| crystal | space group | case | method | remark | result |
|---|---|---|---|---|---|
| CsAgHfSe2S | Pnma | - | ML-r2SCAN+rVV10 | - | bulk modulus 38.1 GPa |
| K₀.₅Na₀.₅NbO₃/PbHf₀.₂₅Ti₀.₇₅O₃ heterojunction, (001) orientation, at the in-plane lattice constant of AgNbO₃ | - | - | an ML model of a dielectric-dependent hybrid with spin–orbit coupling | this method failed a lab check | conduction band offset ΔEc (positive if lower in K₀.₅Na₀.₅NbO₃) 0.45 eV |
| Fe₂P₃O₁₀Cl | Pmn2₁ | - | ML-DFT-r2SCAN | - | mh 8.0 m0 |
| a-SiSrYOx (Si:Sr:Y = 47:30:23) | - | - | ML-DFT-r2SCAN | a learned potential made the glass | predicted gap with tail states 4.42 eV |
| Sc₂Mo₃Si₄ | P2₁/c | - | ML-DFT-r2SCAN | - | shear modulus 115 GPa |
| amorphous As13Sb12Se75 | - | - | ML-DFT-r2SCAN | a learned potential made the glass | dielectric constant κ (static) 14.1 |
| Ca27Se2S25 | Immm | - | ML-DFT-r2SCAN | - | formation energy -2.43 eV/atom |
| YRhBi2 | P4/nmm | - | ML-r2SCAN+rVV10 | - | plasma frequency 4.59 eV |
| amorphous W70Cu30 oxide | - | - | ML-r2SCAN+rVV10 | a learned potential made the glass | Young's modulus of elasticity 41.3 GPa |
| Fm-3m CoSi2(111) on F-43m AlAs(110) | - | - | ML-r2SCAN+rVV10 with HSE06 band edges | this method failed a lab check | electron Schottky barrier 0.73 eV |
| Mn₂PdAu | R3m | - | ML-DFT-r2SCAN | - | plasma frequency 4.07 eV |
| Ta-terminated TaN(0001) (tungsten carbide structure)/Ba(110) interface | - | - | ML-r2SCAN+rVV10 | this method failed a lab check | ideal work of separation (W_sep) 2.11 J m-2 |
| AlPO₃ | Pnma | - | ML-G0W0 with spin-orbit coupling | - | predicted VBM–CBM gap 6.27 eV |
| Mn₃Zr/a-ZrO₂ interface, with 7 O/nm² at the interface | - | - | ML-DFT-r2SCAN | a learned potential made the glass | rigid work of separation 3.33 J m-2 |
| a-Ge–Sb–Se (13 at.% Ge, 13 at.% Sb and 74 at.% Se) | - | - | ML-r2SCAN with HSE06's shift | a learned potential made the glass; this method failed a lab check | predicted E_Tauc 1.53 eV |
| SrGa₂Ge₂O₈ | P3₂21 | N_O center, in the growth that favours it most | ML-r2SCAN with HSE06 band edges | further charges may be stable | defect formation enthalpy with the Fermi energy at midgap 2.87 eV |
| hafnium metal | P6₃/mmc | dilute Cu dopant | ML-DFT-r2SCAN | - | impurity solution energy relative to its pure element 0.66 eV |
| a-SiLaAlOx (Si:La:Al = 73:19:8) | - | - | ML-r2SCAN with HSE06's shift | a learned potential made the glass; this method failed a lab check | predicted E_Tauc 6.61 eV |
| Zn2PtO4 | P4322 | Zn on Pt's site | ML-r2SCAN with HSE06 band edges | further charges may be stable | (0/+) CTL above the VBM 0.43 eV |
| La₂Zr₂O₅S₂ | I4/mmm | neutral Vac_O center, O-rich | ML-DFT-r2SCAN | - | defect formation energy 6.54 eV |
| Cd₄Te₃Se | Pmm2 | Tl_Cd center | an ML model of the study of a defect (r2SCAN+rVV10, against HSE06's band edges) | further charges may be stable | ΔEf of the defect at midgap under optimal growth conditions for its formation 0.39 eV |
| Pd₃Sn/H-terminated diamond(111) Schottky contact | - | - | ML-DFT-r2SCAN | - | interface energy per unit area 0.10 J m-2 |
| NaMg₆InS₈ | Fm-3m | - | ML-r2SCAN+rVV10 | without LO-TO splitting | highest Γ-point phonon frequency 363 cm⁻¹ |
| GaAsSb (Sb fraction 0.5625)/InAlAs (In fraction 0.5625) heterojunction, (001) orientation, at the in-plane lattice constant of In₀.₀₆₂₅Ga₀.₉₃₇₅As | - | - | ML-HSE06 with spin–orbit coupling | this method failed a lab check | conduction band offset ΔEc (positive if lower in GaAs₀.₄₃₇₅Sb₀.₅₆₂₅) -0.18 eV |